Calculated results with some random noise added

| Compound | Space group | System | Method | Remark | Result |
|---|---|---|---|---|---|
| β-silicon nitride | - | nearest-neighbor Hf_Si–V_N pair | approximate HSE06 | - | (0/−) CTL above the VBM 2.87 eV |
| wurtzite GaN | P63mc | As on N's site next to interstitial H | approximate HSE06 | - | E_b (E_F = E_v + E_g/2, energy cost of separating the pair) 0.15 eV |
| β-Ga2O3 | C2/m | Si on Ga's site next to a vacancy of O | approximate HSE06 | Si_Ga–v_O(+3) has rearranged away from the named sites | E_b (E_F = E_v + E_g/2, energy cost of separating the pair) -0.69 eV |
| low quartz (silica) | - | nearest-neighbor C_Si–H_i pair | approximate HSE06 | - | E_b (C_Si[0] + H_i[−] → (C_Si-H_i)[−], energy cost of separating the pair) 1.43 eV |
| Si2N2O | Cmc21 | Al on Si's site next to B on Si's site | approximate HSE06 | - | E_b (Al_Si[−] + B_Si[−] → (Al_Si-B_Si)[2−], energy cost of separating the pair) -0.51 eV |
| m-zirconia | - | nearest-neighbor Ti_Zr–Y_Zr pair | approximate HSE06 | - | E_b (neutral pair from neutral constituents, energy cost of separating the pair) 0.66 eV |
| m-hafnium oxide | - | nearest-neighbor C_O–Nb_Hf pair | approximate HSE06 | - | E_b (C_O[2+] + Nb_Hf[+] → (C_O-Nb_Hf)[3+], energy cost of separating the pair) 0.35 eV |
| α-alumina | - | nearest-neighbor Hf_Al–Zn_Al pair | approximate HSE06 | - | (0/−) CTL above the VBM 7 eV |